| Compound | Symmetry | Case | Theory | Remark | Result |
|---|---|---|---|---|---|
| SnNbO3F | Pna21 | - | ML-r2SCAN | - | electron band mass 2.26 m0 |
| Zn0.1875Cd0.8125Se/In0.125Al0.875Sb on InP(001) | - | - | ML-HSE06+SOC | this method failed a lab check | VBO (Zn0.1875Cd0.8125Se relative to In0.125Al0.875Sb) -1.41 eV |
| ordered Rb1.5K0.5CeSe3 | C2/m, monoclinic | - | ML-r2SCAN+rVV10 | - | estimated electronic band gap 1.14 eV |
| Sm(OH)3 | Pm, monoclinic | (100) facet, from the bulk band edges | ML-HSE06 | 4f levels left out | IP 6.40 eV |
| Mg2GaF7 | P4_2/mnm, tetragonal | - | ML-r2SCAN | - | effective mass (holes) 7.9 m0 |
| a-HfO2 with an AlSi metal gate, with 2 O/nm² at the interface | - | - | ML-r2SCAN | a learned potential made the glass; this method failed a lab check | effective workfunction Φ_eff 3.55 eV |
| Ca2Ge3O8 | C2/m, monoclinic | calcium-site nitrogen, in the growth that favours it most | ML-r2SCAN with HSE06 band edges | further charges may be stable | formation energy (EF = Eg/2) 4.18 eV |
| TlAuCl4 | C2/c, monoclinic | - | ML-r2SCAN+rVV10 | - | heat of formation -0.78 eV/atom |
| Zn0.75Cd0.25Se0.6875Te0.3125/GaSb0.5As0.5 heterojunction on GaAs(001) | - | - | ML-HSE06+SOC | this method failed a lab check | CBO (GaAs0.5Sb0.5 relative to Zn0.75Cd0.25Se0.6875Te0.3125) 0.15 eV |
| CrCo5Ni2Mo | I4/mmm | - | ML-r2SCAN | - | plasma energy ħω_p 3.54 eV |
| 1L-PtS2 supported on Ru(0001) | - | - | ML-r2SCAN+rVV10 with HSE06 band edges | this method failed a lab check | n-SBH 1.26 eV |
| amorphous Se40Al30Zn30 oxide | - | - | ML-r2SCAN+rVV10 | a learned potential made the glass | formation energy -1.86 eV/atom |
| diamond(110)/Zr2Cu interface | - | - | ML-r2SCAN with HSE06 band edges | this method failed a lab check | n-SBH 4.36 eV |
| Ga0.75In0.25As/Ga0.5In0.5P heterojunction on In0.125Al0.875As(001) | - | - | ML-HSE06+SOC | this method failed a lab check | CBO (In0.5Ga0.5P relative to In0.25Ga0.75As) 0.43 eV |
| Ba3InIr6Pt2 | R3m, rhombohedral | - | ML-r2SCAN | - | rigidity modulus 46.5 GPa |
| Mg4Ru2O9 | P-3c1, trigonal | - | ML-r2SCAN | - | estimated electronic band gap 1.47 eV |
| cubic In2O3(100) on cubic Cs2PbCl6(100) | - | - | ML-r2SCAN+rVV10 with HSE06 band edges | - | VBO (In2O3 relative to Cs2PbCl6) 0.38 eV |
| ordered Sn0.75Si0.25Se | Pmc2_1, orthorhombic | - | ML-G0W0 with spin-orbit coupling | - | estimated electronic band gap 1.14 eV |
| Tl(0001) deposited on β-gallia-type Ga2O3(100) | - | - | ML-r2SCAN+rVV10 with HSE06 band edges | - | n-SBH 0.19 eV |
| Ag2MnSiO4 | Pmn2_1, orthorhombic | (110) facet | ML-r2SCAN+rVV10 | - | surface energy γ 0.73 J/m^2 |
| A15 V3Co | - | - | ML-r2SCAN | - | αV/3 at room temperature 6.6 ×10⁻⁶ K⁻¹ |
| AgPuCl6 | Cc, monoclinic | - | ML-HSE06 | - | estimated electronic band gap 1.38 eV |
| cubic ZnSe2(110) with a cubic HfC(100) overlayer, lattice match 4 | - | - | ML-r2SCAN+rVV10 with HSE06 band edges | this method failed a lab check | n-SBH 1.07 eV |
| 1L-Bi2Se3 supported on Pd(111) | - | - | ML-r2SCAN+rVV10 with HSE06 band edges | this method failed a lab check | n-SBH -0.49 eV |
| rhombohedral Al6Ge5(10-11) on trigonal Ag2BaS2(0001) | - | - | ML-r2SCAN+rVV10 with HSE06 band edges | - | VBO (Al6Ge5 relative to Ag2BaS2) 1.54 eV |
| Ac2FeAlO6 | C2/m | - | ML-HSE06 | - | estimated electronic band gap 3.58 eV |
| InCrGeO6 | P4_2nm, tetragonal | - | ML-r2SCAN+U | without LO-TO splitting | highest Γ-point phonon frequency 776 cm^-1 |
| P4/nmm HfSiS(001) on Fd-3m C(100) | - | - | ML-r2SCAN+rVV10 | this method failed a lab check | W_sep 1.13 J/m^2 |
| Pb in Rh at 650 K | - | - | ML-r2SCAN | - | grain boundary segregation free energy -0.87 eV |
| Zn0.8125Mg0.1875S0.0625Se0.9375/InP0.4375As0.5625 heterojunction on GaAs(001) | - | - | ML-HSE06+SOC | this method failed a lab check | VBO (Zn0.8125Mg0.1875S0.0625Se0.9375 relative to InAs0.5625P0.4375) -1.13 eV |
| C8H13F2N3O3S | P2_1, monoclinic | - | ML-r2SCAN+rVV10 | - | electron band mass 8.0 m0 |
| La3InS6 | R3, rhombohedral | - | ML-r2SCAN | - | rigidity modulus 17.8 GPa |